Machine-learning estimates, not calculations

| crystal | method | remark | work of separation [J/m²] |
|---|---|---|---|
| P42/mnm IrO2(101) on I4/mmm Cs2HgO2(001) | surrogate r2SCAN+rVV10 | this method failed a lab check: work of separation | 0.54 |
| Pa-3 PtP2(110) on I-42d CuAlS2(101) | surrogate r2SCAN+rVV10 | - | 1.24 |
| Pnma TiSi(001) on P-6m2 MoP(0001) | surrogate r2SCAN+rVV10 | - | 4.36 |
| I4/mcm Nb5Si3(100) on P63/mmc Co(10-11) | surrogate r2SCAN+rVV10 | - | 4.36 |